A fitted model's guesses for real and hypothetical materials (not simulated directly).

When rhombohedral Ca2Hf7O26P4 [R-3] is calculated with ML-PBE0 (remark: without LO-TO splitting), the highest zone-center phonon is 1080 cm⁻¹.
When orthorhombic BBaO4Y [Pnma] is calculated with ML-DFT (r2SCAN) (remark: without LO-TO splitting), the highest zone-center phonon is 1333 cm⁻¹.